| formula | functional | remark | unrelaxed work of separation [J/m²] |
|---|---|---|---|
| IrRh/a-HfO2, interfacial oxygen 4.5 nm⁻² | ML-DFT-r2SCAN | a learned potential made the glass | 2.0 |
| crystalline AlCr on amorphous ZrO2 with 4.5 O/nm² between them | ML-DFT-r2SCAN | a learned potential made the glass | 3.0 |
| crystalline Mo3TaN4/a-ZrO2, interfacial oxygen 2 nm⁻² | ML-DFT-r2SCAN | a learned potential made the glass | 3.6 |
| largely disordered TlSc/a-Al2O3, interfacial oxygen 2 nm⁻² | ML-DFT-r2SCAN | a learned potential made the glass | 3.2 |